Surrogate-model predictions:

When NiY$_{2}$O$_{4}$ (space group P2$_{1}$/c) is calculated with ML-r2SCAN+U, the magnetisation μ$_{0M}$ is 0.003 T.
When Ta$_{3}$AlH$_{16}$C$_{15}$O (space group P2$_{1}$/c) is calculated with ML-r²SCAN, the r2SCAN-calculated gap in the absence of spin-orbit effects is 1.74 eV.
We ran ML-r2SCAN+rVV10 on BiAsSe$_{2}$S (space group R3m) and found that its frequency of the uppermost LO branch as q → 0 is 277 1/cm.
When Fddd TiSi2(111) on R-3m Bi(0001) is calculated with ML-r2SCAN+rVV10, the contact potential difference (CPD) is 0.55 eV.
We ran ML-HSE on AlIrTcNb (space group F$\bar{4}$3m) and found that its estimated band gap with SOC is 0.32 eV.
We ran ML-r2SCAN+rVV10 shifted to the HSE06 gap on Au$_{2}$Mg$_{3}$Se$_{6}$ (space group R3) and found that its ideal PCE at 0.5 μm absorber thickness (direct transitions only) is 26.8 %.
We ran ML-r²SCAN on KPdSn3 (space group I4mm) and found that its estimated band gap with SOC is 0.00 eV.
When Ta3CuO (space group R3) is calculated with ML-r²SCAN, the product of bulk resistivity and mean free path (ρ$_{0λ}$) along the optimal axis is 24.6 ×10⁻¹⁶ Ω m².